Estimated by a model fitted to DFT

At the ML-predicted HSE06 level, the Be_B-Hf_B pair in hexagonal BN (remark: shallow levels aren't counted) shows a -1/-2 level relative to the VBM of 5.14 eV. At the estimated HSE06 level, C on O's site next to Na on Y's site in bixbyite Y2O3 (remark: shallow levels aren't counted) shows a +2/0 ionization level above the VBM of 3.47 eV. At the estimated HSE06 level, substitutional Ba on the Ce site adjacent to the B_Ce substitutional defect in fluorite CeO2 shows a complex binding energy for total charge -1 of 1.5 eV. According to ML-estimated HSE06, Ba on Hf's site next to interstitial O in monoclinic HfO2 has a pair binding energy at total charge -2 of 0.97 eV. According to estimated r2SCAN, the interstitial Ge atom with charge +2 in wurtzite BeO has a long-range migration barrier of 1.72 eV. According to estimated HSE06, the Zn_Si substitutional defect immediately neighbouring substitutional Pd on the C site in 4H-SiC [P63mc] (remark: shallow levels aren't counted) has a +1/0 ionization level above the VBM of 0.75 eV. At the estimated HSE06 level, a missing Al atom next to a N_i interstitial in wurtzite AlN (remark: shallow levels aren't counted) shows a E(+2/+1) − E_VBM of 1.03 eV. According to ML-predicted HSE06, a nearest-neighbor pair of a Ge_Mg substitution and a carbon atom occupying a magnesium site in rock-salt MgO (remark: shallow levels aren't counted) has a transition level above valence band (-2/-3) of 6.16 eV. At the ML-predicted HSE06 level, substitutional Mo on the Ga site paired with one As atom in place of a host N atom at nearest-neighbour distance in wurtzite GaN shows a binding energy (positive if they attract) (As_N(0) + Mo_Ga(+3) → As_N–Mo_Ga(+3)) of 0.36 eV. According to estimated HSE06, N on O's site next to a vacancy of Si in α-quartz SiO2 (remark: shallow levels aren't counted) has a +1/0 thermodynamic level (from VBM) of 2.85 eV. At the surrogate HSE06 level, interstitial Cu next to interstitial N in fluorite CaF2 (remark: shallow levels aren't counted) shows a transition level below conduction band (+1/0) of 5.35 eV. At the ML-estimated HSE06 level, Y on the Ga sublattice as a nearest neighbour of an interstitial Cr atom in beta-Ga2O3 shows a binding energy when E_F lies at mid-gap of 0.07 eV. According to ML-predicted HSE06, Zr at a site normally held by Hf and a single La atom replacing Hf on neighbouring sites in Hf0.5Zr0.5O2 in hafnia's polar orthorhombic form, with Hf and Zr in alternate (001) planes has a reaction energy gain for La_Hf(-1) + Zr_Hf(-2) → La_Hf–Zr_Hf(-3) of -0.07 eV. According to ML-estimated HSE06, a single B atom replacing Al and the O vacancy side by side in α-Al2O3 has a binding energy (positive if they attract) (B_Al(+1) + v_O(+2) → B_Al–v_O(+3)) of 0.77 eV. According to ML-HSE06, N on O's site next to Se on O's site in bixbyite Sc2O3 (remark: shallow levels aren't counted) has a ε(+6/+5) − E_V of 0.49 eV. According to ML-HSE06, the first-neighbour pair formed by Zr on the B sublattice and the P-on-As substitution in cubic BAs [F-43m] has a fixed-charge binding energy for P_As(0) + Zr_B(+1) → P_As–Zr_B(+1) of 0.27 eV.